Estimated by a model fitted to DFT

At the ML-predicted r²SCAN+rVV10 level, Pm-3m TaIr3(110) on P63/mmc MoS2(0001) (remark: this method failed a lab check: work of separation) shows a work of interfacial separation of 2.04 J/m2.

At the ML-predicted r²SCAN+rVV10 level, Fd-3m HfMo2(100) on I41/a SrZnF4(001) (remark: this method failed a lab check: work of separation) shows a work of interfacial separation of 2.02 J/m2.